Machine-learning estimates for real and hypothetical materials (not calculations)

With ML-r²SCAN, we obtain for a-Hf–Si–O–N (22.9 at.% Hf, 14 at.% Si, 41.6 at.% O and 21.5 at.% N) (remark: a learned potential made the glass) a DC dielectric constant of 15.2.
With ML-r²SCAN, we obtain for amorphous Si83Al17 oxynitride with 65% N (remark: a learned potential made the glass) a DC dielectric constant of 7.6.
With ML-r²SCAN, we obtain for a-SiC:H (56 at.% Si, 16 at.% C and 28 at.% H, 2.097 g/cm3) (remark: a learned potential made the glass) a DC dielectric constant of 12.3.
With ML-r²SCAN, we obtain for a-SiB:H (8 at.% Si, 62 at.% B and 30 at.% H, 1.875 g/cm3) (remark: a learned potential made the glass) a DC dielectric constant of 10.0.
Calculations on a-Al–Zr–Ge–O (17.8 at.% Al, 11.6 at.% Zr, 6.9 at.% Ge and 63.7 at.% O) with ML-r²SCAN (remark: a learned potential made the glass) yield a DC dielectric constant of 12.8.
Calculations on a-Te–Hf–O–N (28.1 at.% Te, 6.6 at.% Hf, 56.8 at.% O and 8.5 at.% N) with ML-r²SCAN (remark: a learned potential made the glass) yield a DC dielectric constant of 19.3.
With ML-r²SCAN, we obtain for a-GeTeSeS (atomic ratio Ge:Te:Se:S = 10:43:8:39) (remark: a learned potential made the glass) a DC dielectric constant of 17.2.
Calculations on a-La–Hf–Zr–Si–O (17.4 at.% La, 9.8 at.% Hf, 6.5 at.% Zr, 2.5 at.% Si and 63.8 at.% O) with ML-r²SCAN (remark: a learned potential made the glass) yield a DC dielectric constant of 22.0.
With ML-r²SCAN, we obtain for amorphous Si74Sc26 oxide (remark: a learned potential made the glass) a DC dielectric constant of 6.16.
Calculations on amorphous Zr80Sb16Ge4 oxide with ML-r²SCAN (remark: a learned potential made the glass) yield a DC dielectric constant of 20.9.
Calculations on amorphous Ag87Ge13 oxide with ML-r²SCAN (remark: a learned potential made the glass) yield a DC dielectric constant of 16.3.
With ML-r²SCAN, we obtain for a-Al–Ta–O (35.1 at.% Al, 3.5 at.% Ta and 61.4 at.% O) (remark: a learned potential made the glass) a DC dielectric constant of 9.5.
With ML-r²SCAN, we obtain for a-GeAsTeSe (atomic ratio Ge:As:Te:Se = 28:6:27:39) (remark: a learned potential made the glass) a DC dielectric constant of 13.9.
Calculations on amorphous Te87N13 oxynitride with 90% N with ML-r²SCAN (remark: a learned potential made the glass) yield a DC dielectric constant of 18.9.
With ML-r²SCAN, we obtain for amorphous Al87Hf13 oxide (remark: a learned potential made the glass) a DC dielectric constant of 9.9.
With ML-r²SCAN, we obtain for amorphous Sb16As11Se61S12 (remark: a learned potential made the glass) a DC dielectric constant of 15.4.
Calculations on a-AgTeSe (atomic ratio Ag:Te:Se = 14:32:54) with ML-r²SCAN (remark: a learned potential made the glass) yield a DC dielectric constant of 27.1.
With ML-r²SCAN, we obtain for a-La–Si–O (38.6 at.% La, 1.2 at.% Si and 60.2 at.% O) (remark: a learned potential made the glass) a DC dielectric constant of 26.3.
With ML-r²SCAN, we obtain for a-In–Al–Ta–O (29.1 at.% In, 6.6 at.% Al, 3.1 at.% Ta and 61.2 at.% O) (remark: a learned potential made the glass) a DC dielectric constant of 15.8.
Calculations on a-Hf–Ta–Al–Si–O–N (14.7 at.% Hf, 8.9 at.% Ta, 7.5 at.% Al, 3.1 at.% Si, 60 at.% O and 5.9 at.% N) with ML-r²SCAN (remark: a learned potential made the glass) yield a DC dielectric constant of 15.7.
With ML-r²SCAN, we obtain for a-Si–Mg–Ga–O (15.4 at.% Si, 12.2 at.% Mg, 11.8 at.% Ga and 60.6 at.% O) (remark: a learned potential made the glass) a DC dielectric constant of 7.7.
With ML-r²SCAN, we obtain for amorphous Si81Nb19 oxide (remark: a learned potential made the glass) a DC dielectric constant of 5.16.
Calculations on amorphous Y19Ag9P72 with ML-r²SCAN (remark: a learned potential made the glass) yield a DC dielectric constant of 19.3.
With ML-r²SCAN, we obtain for amorphous Ge30As16Al54 (remark: a learned potential made the glass) a DC dielectric constant of 16.0.
With ML-r²SCAN, we obtain for amorphous Ni78B14Zr8 oxide (remark: a learned potential made the glass) a DC dielectric constant of 12.0.
With ML-r²SCAN, we obtain for a-B–Ti–O (34.8 at.% B, 4.3 at.% Ti and 60.9 at.% O) (remark: a learned potential made the glass) a DC dielectric constant of 4.46.
Calculations on a-Ti–Hf–Al–O (22.9 at.% Ti, 5.8 at.% Hf, 5.5 at.% Al and 65.8 at.% O) with ML-r²SCAN (remark: a learned potential made the glass) yield a DC dielectric constant of 23.8.
Calculations on a-Hf–Al–Si–O–N (16.2 at.% Hf, 14.6 at.% Al, 9.7 at.% Si, 30.9 at.% O and 28.5 at.% N) with ML-r²SCAN (remark: a learned potential made the glass) yield a DC dielectric constant of 14.4.
Calculations on a-Bi–Zr–Al–O (18.3 at.% Bi, 9.9 at.% Zr, 9.9 at.% Al and 62 at.% O) with ML-r²SCAN (remark: a learned potential made the glass) yield a DC dielectric constant of 21.2.
Calculations on a-Hf–Zr–Si–O (19.3 at.% Hf, 7.7 at.% Zr, 6.3 at.% Si and 66.7 at.% O) with ML-r²SCAN (remark: a learned potential made the glass) yield a DC dielectric constant of 16.3.
With ML-r²SCAN, we obtain for amorphous Al56Bi33Ga11 oxide (remark: a learned potential made the glass) a DC dielectric constant of 14.3.
With ML-r²SCAN, we obtain for amorphous Ge48Te26Se26 (remark: a learned potential made the glass) a DC dielectric constant of 26.0.